A fitted model's guesses for possibly hypothetical materials:

## Cs4Rb3Tl9Sn16Se6S18 (P-1)
ML-HSE06 results
estimated minimum vertical band gap in the presence of SOC: 1.53 eV

## InCl3 (Pnma)
ML-GW (G0W0 from r2SCAN) results
estimated minimum vertical band gap in the presence of SOC: 5.98 eV

## Ba3OSe2 (Pnma)
ML-r2SCAN+rVV10 results
estimated minimum vertical band gap in the presence of SOC: 2.34 eV

## Gd2H2ICl3 (P3m1, #156)
ML-r2SCAN+rVV10 results
estimated minimum vertical band gap in the presence of SOC: 2.59 eV

## C13H11ClN2OPt (P-1)
ML-r2SCAN+rVV10 results
estimated minimum vertical band gap in the presence of SOC: 1.91 eV

## Li6Mg2S3Br22 (P2_1/c, #14)
ML-HSE06 results
estimated minimum vertical band gap in the presence of SOC: 2.75 eV

## Mg4TeSe2O (Cc)
ML-HSE06 results
estimated minimum vertical band gap in the presence of SOC: 2.72 eV

## Tm2Te4O11 (C2/c, #15)
ML-HSE06 results
remark: 4f levels left out
estimated minimum vertical band gap in the presence of SOC: 4.70 eV